Estimates, from a fitted model

# ML-estimated polycrystalline Young's modulus [GPa]; ML-estimated thermal conductivity [W/(m K)]; ML-estimated formation energy [eV/at.]; ML-estimated bulk modulus [GPa]; ML-estimated melting point [kelvin]
P2₁/c CuH₆C₂ 26, 3.50, 0.03, 15, 363
Hf2InP 160, 18.5, -0.92, 140, 2022
Fm3̄m HfNb₄CB₄ 470, 49.7, -0.85, 260, 3361
V₀.₄Nb₀.₆ 100, 18.9, -0.04, 170, 2151
NbTb 72, 16.8, 0.02, 78, 1721
Cd₂NbN₃ 120, 5.1, -0.37, 130, 1537
Zr₂V₈C₉Hg 340, 16.2, -0.56, 210, 2388
Gd₃Co₀.₉₈Ni₁.₀₂ 63, 3.64, -0.24, 53, 1020
I-42d Bi2CdCu2Ti 90, 1.39, -0.10, 74, 902
La₃TaO₇ 180, 1.32, -3.68, 120, 2482
SiC₀.₉₅₇Ge₀.₀₆B₀.₀₁₅ 400, 99, -0.31, 200, 2489
Li₃Eu₉Ta₃VO₂₅ 160, 2.95, -3.27, 130, 1947
Ti₀.₄₄Ta₀.₄₈V₀.₀₇₆W₀.₀₀₄C 516, 21.3, -0.85, 290, 3218
Al₂Ir 250, 51, -0.83, 180, 1880
Ga₀.₆Mg₂.₄AlAg 80, 44.5, -0.18, 60, 823
Mn₀.₉Pd₀.₁O₂ 220, 11.8, -1.70, 170, 1602
Gd₂BaAl₂O₇ 230, 2.70, -3.62, 160, 2097
AsSn₂ 75, 19.4, -0.10, 54, 645
Ni₀.₉₃Pd₀.₀₇ 210, 144, -0.02, 190, 1664
HfNbTaTiZrN₅ 420, 16.9, -1.64, 280, 2744
HfMnSb 140, 9.2, -0.51, 100, 1752
C222₁ Dy₀.₃Ho₂.₇NbO₇ 200, 0.96, -3.65, 140, 2314
Ta₀.₇₄Cr₀.₂₆N 450, 21.0, -1.10, 320, 2599
F4̄3m AsHfMn 180, 5.2, -0.78, 120, 1896
DyNbV 68, 10.6, 0.02, 90, 1564
Ti₃Zr₂C₃Cl₂ 210, 18.1, -1.34, 140, 2284
Ta₆Ru₇ 220, 15.3, -0.30, 250, 2305
Yb₀.₉₇Gd₀.₀₃H₂ 77, 9.8, -0.69, 49, 1176
MgFeSO 100, 4.32, -1.67, 90, 1767
TiI₂Cl₂ 14, 0.79, -1.26, 9, 435
Hf₂Cr₃C₃N₂ 350, 14.3, -0.71, 270, 2240
Pmmn Ag₃Ge 80, 47.7, 0.03, 100, 922